# Approximate values from a learned model for materials that may not exist (not calculations)

InSb2 (Pna21) by ML-r²SCAN+rVV10 → directionally averaged lattice thermal conductivity κl at 300 K for a monoisotopic composition (Peierls–Boltzmann equation, r2SCAN) 3.3 W/m-K